# A fitted model's guesses for possibly hypothetical materials

Q: What does ML-r2SCAN give for As55Se31W14 glass (remark: a learned potential made the glass)?
A: The dielectric constant κ (static) is 14.

Task: estimate the ML-r2SCAN+rVV10 with HSE06 band edges result for the ScN(100)/LaAsTe(100) interface.
Answer: valence band offset (ScN relative to LaAsTe) -0.8 eV

Q: What does ML-r2SCAN+rVV10 give for Al2O3-HfO2-SiO2 glass (32.5 mol% Al2O3 and 14.6 mol% SiO2, balance HfO2) (remark: a learned potential made the glass)?
A: The density ρ is 6.0 g/cm^3.

Q: What does ML-r2SCAN give for Ag3Ni2Rh11 in Pm-3m, No. 221?
A: The predicted band gap Eg is 0.0 eV.

Task: estimate the ML-r2SCAN result for ordered Hf0.5Zr0.5Ir in P-42m, No. 111.
Answer: predicted band gap Eg 0.0 eV

Q: What does ML-DD-RSH-CAM give for lithium substituting for beryllium (Li_{Be}) in Be2CaP2 in P-3m1, No. 164 (remark: further charges may be stable)?
A: The acceptor ionization energy (0/−) is 0.0 eV.

Task: estimate the ML-r2SCAN result for Al2H9K3 in P63/mmc, No. 194.
Answer: electron band mass 0.6 mₑ

Q: What does ML-HSE06 give for CIn2S in I-42d, No. 122?
A: The ion-clamped dielectric constant is 7.8.

Q: What does ML-r2SCAN give for Ca2In5LaPdPt3 in Imm2, No. 44?
A: The bulk modulus K is 83 GPa.

Q: What does ML-r2SCAN with HSE06's shift give for As11In11Se78 glass (remark: a learned potential made the glass; this method failed a lab check)?
A: The predicted Tauc gap is 1.4 eV.

Q: What does ML-HSE06 + spin-orbit coupling give for the SiGe (31.25% Ge)/SiGe (28.125% Ge) heterojunction, pseudomorphic on Ge(110) (remark: this method failed a lab check)?
A: The conduction band offset (Si0.71875Ge0.28125 relative to Si0.6875Ge0.3125) is 0.0 eV.

Q: What does ML-r2SCAN give for Si0.94Al0.06OxNy glass (N/(N+O) = 0.25) (remark: a learned potential made the glass)?
A: The dielectric constant κ (static) is 5.0.